Approximate values from a learned model for real and hypothetical materials (not simulated directly):

Crystal  Space group  System  Theory  Remark  Result
KPbMgInSe4  P2/m  -  ML-DFT-r2SCAN  -  E_form -1.0 eV atom⁻¹
InAl₂Sb₃  Cc, #9  Pm_In defect, under the most favorable growth conditions for the defect  ML-r²SCAN+rVV10 with HSE06 band edges  further charges may be stable  formation energy with the Fermi level at midgap 2.2 eV